ML-DFT-r2SCAN predicts that Zr₆ZnSe₉S(101̄4) surface (No. 166) has a work function φ of 4.46 eV.
ML-r2SCAN+rVV10 gives NaAgBr2 (P4/mmm) a G-modulus of 14.7 GPa.
ML-RPBE gives PtGa₂(110) surface (No. 140) an adsorption energy of CO calculated with the RPBE functional of -0.45 eV.
ML-DFT-r2SCAN gives Ba₃Ga₅ (No. 62) a G-modulus of 19.4 GPa.
ML-DFT-HSE06 predicts that malayaite (CaSnSiO₅) has a predicted band gap of 5.31 eV.
ML-r2SCAN+rVV10 predicts that RbCuPuS₃(112) surface (No. 63) has an E_vac − E_VBM of 4.45 eV.
ML-DFT-r2SCAN predicts that LiAlB₂O₅ (No. 15) has a predicted band gap of 6.08 eV.
ML-HSE06 with spin-orbit coupling where it matters, over all directions gives Sc₄C₃ (No. 59) a conduction-band effective mass of 0.41 m0.